Estimated by a model fitted to DFT

{"compound": "film of orthorhombic Y3Ge5(001) on L10 NbIr(101)", "method": "surrogate r2SCAN+rVV10", "work of separation per unit area [J/m2]": 3}
{"compound": "La(111) in contact with Si-ended X1 oxyorthosilicate-type La2SiO5(010)", "method": "surrogate r2SCAN+rVV10", "remark": "this method failed a lab check: a work of adhesion's change between two substrates", "interface separation energy [J/m2]": 1.14}
{"compound": "F-43m InP(110) on Fm-3m Rb2SnCl6(110)", "method": "surrogate r2SCAN+rVV10", "work of separation per unit area [J/m2]": 0.3}
{"compound": "film of cubic Ca(110) on monoclinic Y2Si2O7(110)", "method": "surrogate r2SCAN+rVV10", "remark": "this method failed a lab check: work of separation", "work of separation per unit area [J/m2]": 0.99}
{"compound": "Fm-3m Ag(100) on I4/m Ba2CaWO6(110)", "method": "surrogate r2SCAN+rVV10", "remark": "this method failed a lab check: work of separation", "work of separation per unit area [J/m2]": 0.82}
{"compound": "Pm-3m YbHg(100) on R-3m PtCoO2(01-12)", "method": "surrogate r2SCAN+rVV10", "work of separation per unit area [J/m2]": 3.04}
{"compound": "Na(110) in contact with scheelite-type SrMoO4(112)", "method": "surrogate r2SCAN+rVV10", "remark": "this method failed a lab check: a work of adhesion's change between two substrates", "interface separation energy [J/m2]": 0.66}
{"compound": "film of tetragonal ZrO2(100) on antiperovskite K3OI(100)", "method": "surrogate r2SCAN+rVV10", "work of separation per unit area [J/m2]": 1.55}